Estimated by a model fitted to DFT

- P6/mmm NbAu2(10-11) deposited on Fm-3m Ir(111): ML-predicted r2SCAN+rVV10 work of separation 4.35 J/m2